bilayer HfSe3; ML-r2SCAN+rVV10 (remark: this method failed a lab check); work of separation: 0.339 J/m²
Ag₂MgS₄Sn [I-4, #82], Al-for-Sn substitution; ML-DD-RSH-CAM (remark: further charges may be stable); transition level above valence band (0/-1): 0.49 eV
IrPd₂Ti [P4/mmm, #123]; ML-r²SCAN; predicted band gap: 0.00 eV
trigonal SrMg₂N₂(0001)/tetragonal copper aluminum disulfide (101); ML-r2SCAN+rVV10 (remark: this method failed a lab check); work of separation: 1.13 J/m²